formula & space group & theory & estimated dE_g^dir/d ln V [eV] \\
\hline
C1 Ga8 O28 Si7 & No. 1 & ML-r2SCAN & -7.23 \\
Li2ScSbSe4 & P2/m & ML-r2SCAN & 2.34 \\
O6 Rh1 V1 W1 & No. 163 & ML-r2SCAN+U & 0.98 \\
Ag1 H7 Rh1 & No. 14 & ML-r2SCAN+rVV10 & 1.68 \\